Properties predicted by machine learning for known or invented materials

Q: What does ML-r²SCAN give for In2MgO4 (space group P-1, triclinic)?
A: The electronic part of the relative permittivity (εel) is 3.87.

Task: estimate the ML model of a dielectric-dependent hybrid+SOC result for a β-AlIn0.5Ga0.5O3/β-Al0.75Ga1.25O3 heterostructure, coherently strained to (010)-oriented β-Al1.25In0.5Ga0.25O3 (remark: this method failed a lab check).
Answer: conduction-band offset (β-Al0.75Ga1.25O3 minus β-AlIn0.5Ga0.5O3) 0.71 eV

Task: estimate the ML-r²SCAN result for a-Sn–Ge–Te (4 at.% Sn, 26 at.% Ge and 70 at.% Te) (remark: a learned potential made the glass).
Answer: zero-frequency dielectric constant 31.3

Task: estimate the ML-r²SCAN result for TaNa2CsO4 (space group I-42m, tetragonal).
Answer: CBM effective mass 0.50 m0

Q: What does ML-r2SCAN+rVV10 give for Al6Be2Mg4BaO16 (space group Cmc21, orthorhombic)?
A: The predicted bandgap is 5.11 eV.

Task: estimate the ML-GGA-PBEsol result for Co3NaO6 (space group C2/m, monoclinic).
Answer: G 42.5 GPa

Q: What does ML-r2SCAN+rVV10 give for a-Al–Ge–Se (2 at.% Al, 3 at.% Ge and 95 at.% Se) (remark: a learned potential made the glass)?
A: The formation energy per atom (E_form) is 0.03 eV per atom.

Q: What does ML-r²SCAN give for neutral Va(N) in VZr2N2 (space group C2/m, monoclinic) (N-rich)?
A: The ΔEf is 3.84 eV.

Task: estimate the ML-r2SCAN+U result for CoMgLa2O6 (space group R-3, rhombohedral).
Answer: mh 2.76 m0

Q: What does ML-HSE give for Pb2O3 (space group Cmcm, orthorhombic)?
A: The predicted bandgap is 1.84 eV.

Q: What does ML-r2SCAN+rVV10 give for neutral Va(Zn) in Zn4KP3 (space group P4/mmm, tetragonal) (Zn-rich)?
A: The ΔEf is 1.14 eV.

Task: estimate the ML-r2SCAN with HSE06 band edges result for In on Ge's site in CaGe2O5 (space group P-1) (in the growth that favours it most) (remark: further charges may be stable).
Answer: midgap formation energy 1.26 eV

Task: estimate the ML-r2SCAN+rVV10 result for AlK3Te3 (space group P21/c, monoclinic).
Answer: K0 16.0 GPa

Task: estimate the ML model of a dielectric-dependent hybrid+SOC result for SrZr0.75Sn0.25O3/LaAl0.25Sc0.75O3 on SrZr0.75Sn0.25O3(001) (remark: this method failed a lab check).
Answer: valence-band offset (SrZr0.75Sn0.25O3 minus LaAl0.25Sc0.75O3) -0.62 eV

Q: What does an ML model of a dielectric-dependent hybrid+SOC give for β-Al0.75Sc0.5Y0.75O3/β-Ga2O3 on β-Al0.5Ga1.5O3(010) (remark: this method failed a lab check)?
A: The valence-band offset (β-Al0.75Sc0.5Y0.75O3 minus β-Ga2O3) is 0.09 eV.

Q: What does ML-HSE06+SOC give for Si0.90625Sn0.09375/Si0.75Ge0.25 on Ge(110) (remark: this method failed a lab check)?
A: The valence-band offset (Si0.90625Sn0.09375 minus Si0.75Ge0.25) is 0.00 eV.